Machine-learning estimates for possibly hypothetical materials (not calculations).

Th₃Mn₁₀Co₉Ru₂(010) surface (Imm2)
functional: ML-r2SCAN
γ_surf: 1.9 J m-2

I4/mmm Mn2Au(110) on P21/c Ba2TiO4(010)
functional: ML-r²SCAN+rVV10 with HSE06 band edges
remark: this method failed a lab check
electron barrier height: 2.6 eV

Y2InN3 (P-3m1), at 300 K
functional: ML-r2SCAN
isotope-pure lattice thermal conductivity (LTC): 8 W/m-K

Ca₂AlGeP (P2₁/m)
functional: ML-r²SCAN+rVV10
remark: without LO-TO splitting
highest optical phonon frequency at Γ: 446 1/cm